Machine-learning estimates, not calculations

At the surrogate r²SCAN+rVV10 level, a C2/c Ta6S(001)/Pnma Ni2Ge(001) stack shows a work of separation of 5.14 J/m^2.
At the surrogate r²SCAN+rVV10 level, a Fd-3m LuRh2(110)/Cmcm CaTi2O4(001) stack shows a work of separation of 2.13 J/m^2.